Machine-learning estimates for known or invented materials.

film of crystalline TiVN2 on a-HfSiO4, with 2 interfacial O atoms per nm² by ML-r2SCAN (remark: a learned potential made the glass) → unrelaxed work of separation 1.88 J/m²
amorphous Zr77Hf23 oxynitride with 30% N by ML-r2SCAN with HSE06's shift (remark: a learned potential made the glass; this method failed a lab check) → predicted Tauc gap 3.40 eV